Estimates, from a fitted model

ML-estimated Hill shear modulus [GPa]:
Dy4Ge6Zn5 = 50
F6MgRu = 25.3
EuI3 = 8.4
GeHg2Ni2O11Te2 = 43.3
Ga2Nd2O7Sr = 82
Ba2LiInGe2 = 25.4
CMnTi2 = 88
AuB2CeIr2 = 77